Approximate values from a learned model for materials that may not exist (not calculations)

## a-SiO2 covered by Ta3La
ML-DFT-r2SCAN results
remark: a learned potential made the glass; this method failed a lab check
effective work function: 3.20 eV

## BaPt on amorphous ZrO2
ML-DFT-r2SCAN results
remark: a learned potential made the glass; this method failed a lab check
effective work function: 3.57 eV

## a-ZrO2 covered by Al3Tc, with 2 O/nm² at the interface
ML-DFT-r2SCAN results
remark: a learned potential made the glass; this method failed a lab check
effective work function: 3.70 eV

## a-Al2O3 covered by Pb3Mo
ML-DFT-r2SCAN results
remark: a learned potential made the glass; this method failed a lab check
effective work function: 4.10 eV

## a-ZrO2 covered by Ru3Cd
ML-DFT-r2SCAN results
remark: a learned potential made the glass; this method failed a lab check
effective work function: 4.07 eV

## a-Al2O3 covered by CoSc, with 4.5 O/nm² at the interface
ML-DFT-r2SCAN results
remark: a learned potential made the glass; this method failed a lab check
effective work function: 3.48 eV

## a-ZrO2 covered by crystalline WAlN2, with 7 O/nm² at the interface
ML-DFT-r2SCAN results
remark: a learned potential made the glass; this method failed a lab check
effective work function: 4.52 eV

## a-SiO2 covered by AgIr
ML-DFT-r2SCAN results
remark: a learned potential made the glass; this method failed a lab check
effective work function: 3.96 eV